Estimated by a model fitted to DFT

{"compound": "bixbyite In2O3", "system": "Mn on In's site next to interstitial Ni", "method": "ML-HSE06", "remark": "shallow levels aren't counted", "E(+1/0) − E_VBM [eV]": 2.47}
{"compound": "monoclinic HfO2", "system": "As on O's site next to La on Hf's site", "method": "ML-predicted HSE06", "remark": "shallow levels aren't counted", "transition level above valence band (0/-1) [eV]": 2.81}
{"compound": "beta-Si3N4", "system": "C_Si-Sc_Si complex", "method": "estimated HSE06", "remark": "shallow levels aren't counted", "ε(0/-1) above the valence band maximum [eV]": 1.33}
{"compound": "4H-silicon carbide", "system": "germanium dopant on a silicon site neighboring a vanadium dopant on a carbon site", "method": "surrogate HSE", "remark": "shallow levels aren't counted", "charge-state transition level (+2/+1) referenced to the VBM [eV]": 0.3}
{"compound": "alpha-Al2O3", "space_group": "R-3c", "system": "interstitial Be atom immediately neighbouring a single F atom replacing O", "method": "estimated HSE06", "remark": "shallow levels aren't counted", "ε(+1/-1) referenced to the valence band edge [eV]": 7.11}
{"compound": "monoclinic ZrO2", "space_group": "P21/c", "system": "interstitial K atom and a vacant O site on neighbouring sites", "method": "ML-estimated HSE06", "remark": "shallow levels aren't counted", "+1/0 thermodynamic level (from VBM) [eV]": 4.61}
{"compound": "wurtzite AlN", "space_group": "P63mc", "system": "Si on Al's site next to Zn on Al's site", "method": "ML-predicted HSE06", "remark": "shallow levels aren't counted", "location of ε(+1/0) above the valence band edge [eV]": 0.41}
{"compound": "HfZrO4", "space_group": "Pc", "system": "Ag on the Hf sublattice and an interstitial Hf atom on neighbouring sites, an ordered alloy", "method": "ML-predicted HSE06", "remark": "shallow levels aren't counted", "ε(-1/-2) − E_V [eV]": 4.95}
{"compound": "diamond cubic Si", "space_group": "Fd-3m", "system": "complex of Ag replacing a Si atom and a Cl_i interstitial", "method": "surrogate HSE06", "remark": "shallow levels aren't counted", "transition level above valence band (0/-1) [eV]": 0.9}
{"compound": "bixbyite Sc2O3", "system": "single Nb atom replacing Sc next to Zn substituting for Sc", "method": "ML-HSE06", "remark": "shallow levels aren't counted", "transition level above valence band (+3/+2) [eV]": 0.29}
{"compound": "β-Ga2O3", "system": "nearest-neighbor pair of Zn in place of one Ga atom and Si in place of one O atom", "method": "ML-estimated HSE06", "remark": "shallow levels aren't counted", "-1/-2 charge-state transition energy above the VBM [eV]": 3.92}
{"compound": "rutile GeO2", "system": "complex of As replacing a Ge atom and Sr on the Ge site", "method": "ML-HSE06", "remark": "shallow levels aren't counted", "ε(+2/+1) above the valence band maximum [eV]": 0.15}
{"compound": "bulk hexagonal BN", "system": "Sr at a B site paired with interstitial H", "method": "ML-estimated HSE06", "remark": "shallow levels aren't counted", "+1/0 level, VBM-referenced [eV]": 0.91}
{"compound": "α-quartz SiO2", "system": "Li on Si's site next to a vacancy of O", "method": "ML-estimated HSE06", "remark": "shallow levels aren't counted", "thermodynamic -1/-2 level above the valence band [eV]": 5.35}
{"compound": "2H-MoS2", "space_group": "P63/mmc", "system": "interstitial Cu next to interstitial H", "method": "ML-HSE06", "remark": "shallow levels aren't counted", "transition level above valence band (+2/0) [eV]": 0.32}
{"compound": "wurtzite GaN", "system": "Si_Ga-V_Ga complex", "method": "surrogate HSE06", "remark": "shallow levels aren't counted", "transition level above valence band (+1/0) [eV]": 0.96}